| Formula | Space group | Functional | Photon energy at which the direct absorption coefficient reaches 1 μm⁻¹ [eV] |
|---|---|---|---|
| Ba1 Ge1 Ni1 O9 P2 | Pnma | ML-r²SCAN+U shifted to the HSE06 gap | 5.77 |
| cadmium bismuth vanadium oxide (Cd2BiVO6) | Cmc2_1 | ML-r²SCAN shifted to the HSE06 gap | 4.14 |